SHg2 (#65) by ML-r2SCAN+rVV10 => estimated bandgap 0.5 eV
amorphous SiO2/HfO2 with an oxide layer of 50% In and 50% Sn by ML-DFT (r2SCAN) (remark: a learned potential made the glass; this method failed a lab check; the HfO2 is largely crystalline) => Vth shift -0.08 V
SbNF2 (#36), N vacancy by ML-hybrid DFT (HSE06) (remark: further charges may be stable) => E(+1/0) - E_VBM 2.4 eV
La2BiNF (#119) by ML-PBEsol+U (remark: without LO-TO splitting) => highest phonon wavenumber at q = 0 (without LO–TO splitting) 401 cm⁻¹
V4Te4MoS4 (#194) by ML-DFT (r2SCAN) => shear elastic modulus 37 GPa
Fe2RhCl8 (iron rhodium chloride) (#8) by ML-hybrid DFT (HSE06) => electronic contribution to the dielectric constant 4.0
V3Sb/SiGe(110) interface by ML-DFT (r2SCAN) => interfacial energy 0.8 J m⁻²
Sr2YMnS5 (strontium yttrium manganese sulfide) (#36) by ML-DFT (r2SCAN) => formation energy -2.0 eV/atom
non-crystalline (HfO2)0.71(La2O3)0.29 by ML-r2SCAN+rVV10 (remark: a learned potential made the glass) => energy of formation from the elements -3.8 eV/atom
ThAl2 (Fd-3m) by ML-DFT (r2SCAN) => plasma frequency 3.5 eV
IrAsO4 (#109), 300 K by ML-DFT (r2SCAN) => isotopically pure lattice thermal conductivity 16 W/mK
LaYO3/BiIn0.5Y0.5O3 heterojunction (substrate: CaSnO3(001)) by an ML model of a dielectric-dependent hybrid + spin-orbit coupling (remark: this method failed a lab check) => valence band offset ΔEv (positive if lower in BiIn0.5Y0.5O3) -0.9 eV
ZnMgSe (75% Zn)/Al0.875Ga0.125As0.625Sb0.375 heterojunction (substrate: GaAs(110)) by ML-HSE06 + spin-orbit coupling (remark: this method failed a lab check) => valence band offset ΔEv (positive if lower in Al0.875Ga0.125As0.625Sb0.375) -1.5 eV
Ba6Ga5N (barium gallium nitride) (#167) by ML-DFT (r2SCAN) => plasma frequency 1.3 eV
AlGeBi (R-3m) by ML-HSE06+D3 => estimated bandgap 0.0 eV
MnAl7Nb8O31F (P1) by ML-DFT (r2SCAN) => conduction-band effective mass 7 mₑ
Fr2CaCl4 (francium calcium chloride) (#139) by ML-r2SCAN+rVV10 (remark: without LO-TO splitting) => highest phonon wavenumber at q = 0 (without LO–TO splitting) 266 cm⁻¹
tetragonal CuGaTe2(103) with a cubic NdSe(100) overlayer by ML-r2SCAN+rVV10 with HSE06 band edges (remark: this method failed a lab check; 4f levels left out) => electron barrier height 0.8 eV
rhombohedral KYS2(0001) with a L12 NbIr3(110) overlayer, coincidence cell 4 by ML-r2SCAN+rVV10 with HSE06 band edges (remark: this method failed a lab check) => electron barrier height 2.5 eV
Au-Sn compound AuSn4 (#68), neutral Au vacancy, Au-rich regime by ML-DFT (r2SCAN) => ΔEf 1.0 eV
a-Al2O3 covered by Pd3In by ML-DFT (r2SCAN) (remark: a learned potential made the glass; this method failed a lab check) => effective workfunction Φ_eff 4.7 eV
NbYO4 (C2/m) by ML-r2SCAN+U and HSE06 => electronic contribution to the dielectric constant 3.8
Ba4Cd2Br3Cl9 (#12) by ML-r2SCAN+rVV10 => conduction-band effective mass 0.5 mₑ
hexagonal Ru7B3(10-10)/bcc W(100) by ML-r2SCAN+rVV10 (remark: this method failed a lab check) => separation work 6.2 J m⁻²
EuPt4B (europium platinum boride) (#191) by ML-DFT (r2SCAN) => bulk modulus B0 185 GPa
monoclinic Nb2O5(100)/orthorhombic MgB4(001), coincidence cell 3 by ML-r2SCAN+rVV10 (remark: this method failed a lab check) => separation work 2.2 J m⁻²
WC-type MoP by ML-DFT-PBEsol => bulk resistivity at room temperature 10 μΩ-cm
RbBSe3 (P21/c), O on Se's site, in the growth that favours it most by ML-r2SCAN+rVV10 with HSE06 band edges (remark: further charges may be stable) => midgap formation energy 0.8 eV
BaSr(TeO3)2 (#4) by ML-r2SCAN+rVV10 => conduction-band effective mass 2.4 mₑ
orthorhombic InGaN2(100) [wurtzite (11-20)] with a L21 Co2FeAl(110) overlayer by ML-r2SCAN+rVV10 with HSE06 band edges (remark: this method failed a lab check) => electron barrier height -0.1 eV
a-B0.6Al0.4O0.91N0.39/GaN by ML-r2SCAN with hybrid band edges (remark: a learned potential made the glass; this method failed a lab check) => conduction band offset ΔEc (positive if lower in GaN) 3.5 eV
CsMnSi (cesium manganese silicide) (#129) by ML-r2SCAN+rVV10 => estimated bandgap 0.0 eV